Estimates for ideal, clean interfaces

Pm3̄n V₃Sb(111)/R3̄m Ba₂NF(011̄2); ML-r2SCAN+rVV10 (remark: this method failed a lab check: work of separation); work of separation 0.61 J m-2
Im3̄m tantalum(100)/I4̄2d silver aluminum selenide (110); ML-r2SCAN+rVV10 (remark: this method failed a lab check: work of separation); work of separation 2.72 J m-2
Fm3̄m gold(100)/R3̄m AgScO₂(011̄2); ML-r2SCAN+rVV10 (remark: this method failed a lab check: work of separation); work of separation 1.08 J m-2
C2/m niobium ditelluride (101̄)/Fd3̄m LaNi₂(100); ML-r2SCAN+rVV10; work of separation 1.82 J m-2
Im3̄m tungsten(110)/Pm3̄m HfIr₃(100); ML-r2SCAN+rVV10; work of separation 6.36 J m-2
P63/mmc Cr2AlC(0001) on I4/mcm Ba3SiO5(110); ML-r2SCAN+rVV10 (remark: this method failed a lab check: work of separation); work of separation 1.67 J m-2
Pnma palladium monosilicide (101)/P4̄2₁m barium trisulfide (101); ML-r2SCAN+rVV10 (remark: this method failed a lab check: work of separation); work of separation 1.03 J m-2
Pm3̄m NbIr₃(100)/Fm3̄m lanthanum monoselenide (100); ML-r2SCAN+rVV10; work of separation 2.81 J m-2
I4/m Nb₅Te₄(100)/I4₁/a calcium tungstate (112); ML-r2SCAN+rVV10 (remark: this method failed a lab check: work of separation); work of separation 0.37 J m-2
P63/mmc Re(10-10) on Im-3m Mo(100); ML-r2SCAN+rVV10; work of separation 5.25 J m-2
P4₂/mnm ruthenium dioxide (100)/P3̄m1 SrMg₂As₂(0001); ML-r2SCAN+rVV10 (remark: this method failed a lab check: work of separation); work of separation 1.38 J m-2
Pnma platinum silicide (101)/Im3̄m vanadium(111); ML-r2SCAN+rVV10; work of separation 4.63 J m-2
Cu₃Au(111) coating on niobium nitride (110); ML-r2SCAN+rVV10 (remark: this method has passed no lab check, and failed one on pairs that react); work of separation 2.85 J m-2
P6₃/mmc titanium(101̄1)/I4/mmm Hf₃Te₂(001); ML-r2SCAN+rVV10; work of separation 1.93 J m-2
Pm-3n Nb3Ge(100) on R-3m MgCN2(11-20); ML-r2SCAN+rVV10 (remark: this method failed a lab check: work of separation); work of separation 1.51 J m-2
Fd3̄m LaRh₂(100)/Pm3̄m MgPd(111); ML-r2SCAN+rVV10; work of separation 2.89 J m-2